Estimated by a model fitted to DFT

| Crystal | Method | Remark | Interfacial work of separation [J/m²] |
|---|---|---|---|
| Fm-3m Cu(110) on Pnma ThSe2(101) | ML-r2SCAN+rVV10 | this method failed a lab check: work of separation | 1.5 |
| cubic V₃Sb(100) deposited on orthorhombic ZrGe₂(010) | ML-r2SCAN+rVV10 | - | 3.3 |
| cubic ZrRu(111) deposited on tetragonal Ag₂BaGeS₄(100) | ML-r2SCAN+rVV10 | this method failed a lab check: work of separation | 2.5 |
| rhombohedral PdCoO₂(011̄5) deposited on hexagonal PdTe(101̄0) | ML-r2SCAN+rVV10 | - | 1.7 |